Surrogate-model predictions

Task: estimate the surrogate HSE06 result for a nearest-neighbor pair of interstitial K and In on the Zn site in wurtzite ZnO.
Answer: binding energy, neutral complex from neutral partners -0.48 eV

Q: What does estimated HSE06 give for Cd on Hf's site next to Si on O's site in monoclinic HfO2 (P21/c)?
A: The binding energy (positive if they attract) (Cd_Hf(-2) + Si_O(0) → Cd_Hf–Si_O(-2)) is 0.93 eV.

Q: What does estimated HSE06 give for the silicon vacancy beside a B_Si substitution in α-quartz SiO2?
A: The complex binding energy for total charge -2 is 0.37 eV.

Q: What does ML-predicted HSE06 give for a single S atom replacing O next to In occupying one Ge site in α-quartz GeO2 (P3121)?
A: The binding energy (positive if they attract) (between neutral defects) is 1.82 eV.

Q: What does surrogate HSE06 give for a complex of As substituting for O and an interstitial F atom at nearest-neighbour separation in tetragonal rutile SnO2?
A: The binding energy (positive if they attract) (As_O(+3) + F_i(-1) → As_O–F_i(+2)) is 1.99 eV.

Task: estimate the estimated HSE06 result for a complex of an O_S substitution and an extra, interstitial fluorine atom in molybdenite (MoS2) (P63/mmc).
Answer: pair binding energy (O_S(0) + F_i(-1) → O_S–F_i(-1)) 0.34 eV

Task: estimate the surrogate HSE06 result for the La_Zr-K_i pair in monoclinic ZrO2.
Answer: binding energy (positive if they attract) (La_Zr(-1) + K_i(+1) → La_Zr–K_i(0)) 0.37 eV

Q: What does estimated HSE06 give for the first-neighbour pair formed by Ga on the Sn sublattice and interstitial Li in litharge-type SnO?
A: The binding energy (attraction positive) for Ga_Sn(-1) + Li_i(+1) → Ga_Sn–Li_i(0) is 0.42 eV.

Q: What does surrogate HSE06 give for the Sc-on-Si substitution directly beside Zr substituting for C in 4H-SiC?
A: The binding energy (positive if they attract) (Fermi level at mid-gap) is 0.82 eV.

Task: estimate the estimated HSE06 result for the Zr-on-Si substitution directly beside one P atom in place of a host Si atom in β-Si3N4 (P63/m).
Answer: energy released by the reaction P_Si(-1) + Zr_Si(-2) → P_Si–Zr_Si(-3) 0.91 eV

Task: estimate the estimated HSE06 result for the Hf_In-Ti_Zn pair in InGaZnO4 (P2/m) (an ordered alloy).
Answer: association energy for Hf_In(+1) + Ti_Zn(+2) → Hf_In–Ti_Zn(+3) -0.38 eV

Task: estimate the ML-predicted HSE06 result for the Co_i defect paired with one Si atom in place of a host As atom at nearest-neighbour distance in zinc-blende GaAs.
Answer: binding energy associated with Si_As(-1) + Co_i(+1) → Si_As–Co_i(0) 0.48 eV

Task: estimate the ML-predicted HSE06 result for Ba on Ga's site next to Mg on Ga's site in wurtzite GaN (P63mc).
Answer: binding energy for E_F pinned at mid-gap -0.26 eV

Task: estimate the ML-predicted HSE06 result for Sr substituting for Al beside Sc in place of one Al atom in zinc-blende AlAs.
Answer: reaction energy gain for Sc_Al(0) + Sr_Al(0) → Sc_Al–Sr_Al(0) 0.05 eV

Q: What does ML-HSE06 give for an extra N atom between lattice sites as a nearest neighbour of one N atom in place of a host O atom in bixbyite Y2O3?
A: The complex binding energy for total charge +2 is 2.15 eV.

Q: What does ML-predicted HSE06 give for the Mn_i-Ni_i complex in c-Si?
A: The pair binding energy (Mn_i(+1) + Ni_i(0) → Mn_i–Ni_i(+1)) is 0.32 eV.